Machine-learning estimates, not calculations

| compound | case | functional | binding energy (attraction positive) for Au_Si(0) + Ge_C(+1) → Au_Si–Ge_C(+1) [eV] |
|---|---|---|---|
| 4H-SiC | Au_Si-Ge_C pair | ML-predicted HSE06 | 1.33 |